Rough figures, taken from calculations and perturbed at random

compound	symmetry	case	theory	remark	result
beta-Ga2O3	C2/m	Sn at a Ga site paired with the O vacancy	approximate HSE06	Sn_Ga–v_O(+3) has rearranged away from the named sites	transition level below conduction band (+3/+1) 2.44 eV
α-quartz SiO2	-	Ge on Si's site next to interstitial O	approximate HSE06	-	E_C − ε(+1/0) 6.52 eV
hafnon (HfSiO4)	-	Ti replacing a Hf atom beside B in place of one Si atom	approximate HSE06	-	E_C − ε(-2/-3) 0.06 eV
wurtzite GaN	-	Li replacing a Ga atom next to Mn substituting for Ga	approximate HSE06	-	+1/0 level below the conduction band minimum 3.31 eV
monoclinic HfO2	-	silicon replacing a hafnium atom	approximate HSE06	-	transition level below conduction band (+1/0) 5 eV
HfZrO4	Pc	Al on Hf's site next to F on O's site, an ordered alloy	approximate HSE06	-	energy of the -1/-2 transition below the conduction band bottom -0.37 eV
zinc-blende ZnSe	F-43m	empty Zn lattice site with a vacant Zn site as its nearest neighbour	approximate HSE06	v_Zn–v_Zn can rearrange into a lower defect	charge transition level (-3/-4) below the conduction band minimum -0.08 eV
B4 ZnO	-	Sn on the Zn site paired with Sn replacing a Zn atom	approximate HSE06	at or just beyond a band edge in HSE06	E_C − ε(+2/0) -0.18 eV
rutile GeO2	-	V_O vacancy	approximate HSE06	-	transition level below conduction band (+2/0) 1 eV
bulk 2H-WS2	-	complex of Mo on the W site and a vacant S site	approximate HSE06	-	E_C − ε(0/-1) 0.91 eV
α-Al2O3	-	magnesium on the aluminum site beside a hafnium atom occupying an aluminum site	approximate HSE06	-	distance of the -1/-2 level below the conduction band 0.24 eV
wurtzite BeO	-	complex of a hydrogen atom at an interstitial site and a hydrogen interstitial	approximate HSE06	-	0/-2 transition level relative to the CBM (downward) 2.56 eV
monoclinic ZrO2	P21/c	silicon on the zirconium site paired with yttrium on the zirconium site	approximate HSE06	some electrons of Si_Zr–Y_Zr(-3) may be the host's own	E_C − ε(-1/-3) 0.29 eV
bulk hexagonal BN	-	O at a N site	approximate HSE06	-	transition level below conduction band (0/-1) 0.12 eV
wurtzite AlN	-	substitutional S on the N sublattice beside a Ga atom occupying an Al site	approximate HSE06	-	E_C − ε(0/-1) 0.3 eV
2H-WSe2	P63/mmc	P on Se's site next to a vacancy of W	approximate HSE06	P_Se–v_W can rearrange into a lower defect	transition level below conduction band (-1/-2) 0.26 eV